Compound & Space group & Case & Functional & Result \\
\hline
hafnium titanium germanide HfTi$_2$Ge & P4$_2$/n & (210) surface plane & ML-RPBE & adsorption energy of CO calculated with the RPBE functional -2.71 eV \\
MgHfRhCu & F-43m & (100) surface & an ML model of the study of adsorption in HSE06 (starting from r2SCAN's structures) & HSE06 adsorption energy of CO -1.98 eV \\
Y2GeAs & I41/amd & (101) surface & an ML model of the study of adsorption in HSE06 (starting from r2SCAN+rVV10's structures) & E$_{ad}$ of H using HSE06 -0.60 eV \\
intermetallic IrIn$_{15}$Sn$_{16}$ & I$\bar{4}$m2 & (100) surface plane & an ML model of the study of adsorption in HSE06 (starting from r2SCAN+rVV10's structures) & E$_{ad}$ of C using HSE06 3.51 eV \\
Ba$_4$Li$_3$Te$_6$Rh$_4$ & P3m1 & (11$\bar{2}$0) surface plane & an ML model of the study of adsorption in HSE06+D4 (starting from r2SCAN's structures) & energy change on nitrogen adsorption using the HSE06 hybrid functional with Grimme's D4 dispersion 0.16 eV \\
manganese tantalum sulfide MnTa$_3$S$_6$ & P6$_3$22 & (0001) surface plane & ML-RPBE & DFT (RPBE) adsorption energy for O* 0.68 eV \\
platinum selenide Pt$_3$Se$_2$ & R32 & (10$\bar{1}$1) surface plane & ML-DFT (r2SCAN) & CH$_3$ adsorption energy (r2SCAN) 0.68 eV \\
CdHgS2 & I-42d & (101) surface & ML-DFT (r2SCAN) & H adsorption energy (r2SCAN) 0.60 eV \\
intermetallic Hf$_2$InAl & P4mm & (001) surface plane & ML-DFT (r2SCAN) & CO adsorption energy (r2SCAN) -1.19 eV \\
intermetallic CdMg$_2$Cu$_3$ & P6$_3$/mmc & (10$\bar{1}$0) surface plane & ML-RPBE & adsorption energy of CO calculated with the RPBE functional -0.49 eV \\
intermetallic TiZn & Fd$\bar{3}$m & (110) surface plane & ML-RPBE & DFT (RPBE) adsorption energy for H* -0.84 eV \\
intermetallic PdCuZn$_2$ & Fm$\bar{3}$m & (111) surface plane & an ML model of the study of adsorption in HSE06 (starting from r2SCAN's structures) & HSE06 adsorption energy of CH$_3$ 0.93 eV \\
titanium sulfide Ti$_3$S$_4$ & Cmmm & (021) surface plane & ML-RPBE & DFT (RPBE) adsorption energy for H* 0.42 eV \\
intermetallic La$_2$Zn$_6$Ni$_3$Au & P4/mmm & (110) surface plane & ML-DFT (r2SCAN) & O adsorption energy (r2SCAN) -1.87 eV \\
SrPt5Ge3 & Cmcm & (110) surface & an ML model of the study of adsorption in HSE06 (starting from r2SCAN's structures) & E$_{ad}$ of H using HSE06 -0.54 eV \\
intermetallic Hf$_6$Zn$_7$ & R$\bar{3}$m & (0001) surface plane & ML-DFT (r2SCAN) & O adsorption energy (r2SCAN) -3.06 eV \\
Ca6MgCu2 & Immm & (001) surface & ML-RPBE & adsorption energy of CO calculated with the RPBE functional -1.08 eV \\
intermetallic CoNiZnAl & P4mm & (101) surface plane & an ML model of the study of adsorption in HSE06+D4 (starting from r2SCAN's structures) & energy change on sulfur adsorption using the HSE06 hybrid functional with Grimme's D4 dispersion -2.37 eV \\
V4RuSi & P4/mcc & (001) surface & ML-DFT (r2SCAN) & H adsorption energy (r2SCAN) -1.07 eV \\
scandium titanium nitride ScTi$_2$N$_2$ & Immm & (010) surface plane & ML-DFT (r2SCAN) & NH$_3$ adsorption energy (r2SCAN) -1.29 eV \\
hafnium titanium carbide HfTi$_4$C$_3$ & P6$_3$mc & (11$\bar{2}$0) surface plane & an ML model of the study of adsorption in HSE06+D4 (starting from r2SCAN's structures) & energy change on oxygen adsorption using the HSE06 hybrid functional with Grimme's D4 dispersion -3.53 eV \\
Y4FeAu & C2/c & (010) surface & ML-RPBE & DFT (RPBE) adsorption energy for S* -3.50 eV \\
intermetallic Y$_3$Mg$_3$Rh$_2$Zn & Pmma & (100) surface plane & ML-BEEF-vdW, on RPBE's structures & ΔE$_{ads}$ of Cl* (DFT, BEEF-vdW) -2.67 eV \\
beryllium nickel phosphide BeNi$_{10}$P$_6$ & Pnma & (210) surface plane & ML-RPBE & DFT (RPBE) adsorption energy for N* 0.28 eV \\